# Surrogate-model predictions (not calculations)

ML-DFT (LDA) gives TiMn$_3$C$_4$ (Cmmm, no. 65) a bulk modulus B of 308 GPa. ML-r²SCAN+U predicts that MnCoF$_4$ (R-3, no. 148) has a bulk modulus B of 92 GPa.